Surrogate-model predictions

surrogate r2SCAN+rVV10 predicts that a film of Pm-3m YPt3(111) on P2/c ZnWO4(110) (remark: this method failed a lab check: work of separation) has a work per unit area to separate the interface into two free surfaces of 1.7 J/m^2.
surrogate r2SCAN+rVV10 predicts that I4/mmm TiAl3(001) on I-42m Ag2ZnSnS4(001) (remark: this method failed a lab check: work of separation) has a work per unit area to separate the interface into two free surfaces of 1.9 J/m^2.
surrogate r2SCAN+rVV10 predicts that P42/mnm RuO2(110) on F-43m GaSb(100) (remark: this method failed a lab check: work of separation) has a work per unit area to separate the interface into two free surfaces of 1.7 J/m^2.
surrogate r2SCAN+rVV10 gives Fm-3m HfB12(100) on P6/mmm NdGa2(0001) a work per unit area to separate the interface into two free surfaces of 3.4 J/m^2.
surrogate r2SCAN+rVV10 predicts that Ga(010) bonded to N-terminated TaN(11−21) (ε-TaN structure) (remark: this method has passed no lab check, and failed one on pairs that react) has a reversible work per unit area to separate the interface into two free surfaces of 2 J/m^2.
surrogate r2SCAN+rVV10 predicts that a film of P63/mmc Nb2AlC(0001) on P6/mmm LaGa2(0001) has a work per unit area to separate the interface into two free surfaces of 3.7 J/m^2.
surrogate r2SCAN+rVV10 predicts that a film of I-4 Cu2ZnSnS4(100) on Pnnm FeP2(101) has a work per unit area to separate the interface into two free surfaces of 1.8 J/m^2.
surrogate r2SCAN+rVV10 gives Ti(0001) bonded to TaSi2(11−21) (C40 type) (remark: this method has passed no lab check, and failed one on pairs that react) a reversible work per unit area to separate the interface into two free surfaces of 4.6 J/m^2.
surrogate r2SCAN+rVV10 gives a film of R-3m B13C2(01-15) on P4/nmm PbClF(001) (remark: this method failed a lab check: work of separation) a work per unit area to separate the interface into two free surfaces of 0.9 J/m^2.
surrogate r2SCAN+rVV10 gives a film of Cmcm CaTi2O4(010) on Fm-3m LaSe(100) a work per unit area to separate the interface into two free surfaces of 1.3 J/m^2.
surrogate r2SCAN+rVV10 gives a film of Fm-3m CoSi2(110) on Pnma LaGaO3(100) (remark: this method failed a lab check: work of separation) a work per unit area to separate the interface into two free surfaces of 1.8 J/m^2.
surrogate r2SCAN+rVV10 gives CoAl(110) bonded to Si-terminated CoSi(111) (FeSi type) (remark: this method has passed no lab check, and failed one on pairs that react) a reversible work per unit area to separate the interface into two free surfaces of 3.7 J/m^2.
surrogate r2SCAN+rVV10 predicts that a film of R-3m B(10-11) on P41212 SiO2(101) has a work per unit area to separate the interface into two free surfaces of 3.4 J/m^2.
surrogate r2SCAN+rVV10 predicts that Fm-3m Ni(111) on I4/mmm VNi3(112) has a work per unit area to separate the interface into two free surfaces of 5.4 J/m^2.
surrogate r2SCAN+rVV10 gives Fm-3m GeTe(100) on I-42d MgSiAs2(101) a work per unit area to separate the interface into two free surfaces of 0.8 J/m^2.
surrogate r2SCAN+rVV10 gives a film of P4/mmm Ba2Nb5O9(001) on F-43m AlAs(100) (remark: this method failed a lab check: work of separation) a work per unit area to separate the interface into two free surfaces of 1.7 J/m^2.
surrogate r2SCAN+rVV10 gives Ag(001) bonded to WO2(100) (tugarinovite type) (remark: this method has passed no lab check, and failed one on pairs that react) a reversible work per unit area to separate the interface into two free surfaces of 1.2 J/m^2.
surrogate r2SCAN+rVV10 predicts that a film of P-3m1 Sb2Te(0001) on P42/mnm V8N(100) has a work per unit area to separate the interface into two free surfaces of 2.6 J/m^2.
surrogate r2SCAN+rVV10 gives a film of R-3m Y2C(0001) on I-42m Zr3GeO8(101) (remark: this method failed a lab check: work of separation) a work per unit area to separate the interface into two free surfaces of 2.4 J/m^2.
surrogate r2SCAN+rVV10 predicts that R-3m B13C2(01-12) on P6/mmm YCu5(0001) has a work per unit area to separate the interface into two free surfaces of 4 J/m^2.
surrogate r2SCAN+rVV10 gives Pm-3m Po(100) on Pm-3m BaZrO3(100) (remark: this method failed a lab check: work of separation) a work per unit area to separate the interface into two free surfaces of 0.6 J/m^2.
surrogate r2SCAN+rVV10 gives a film of Pnma NiGe(001) on R-3 CaSnF6(01-12) (remark: this method failed a lab check: work of separation) a work per unit area to separate the interface into two free surfaces of 0.4 J/m^2.
surrogate r2SCAN+rVV10 predicts that a film of P-31m Ta2N(10-10) on Pnna GeAsSe(001) (remark: this method failed a lab check: work of separation) has a work per unit area to separate the interface into two free surfaces of 2.4 J/m^2.
surrogate r2SCAN+rVV10 predicts that P3121 Te(10-10) on P42/mnm FeGa3(101) has a work per unit area to separate the interface into two free surfaces of 1.7 J/m^2.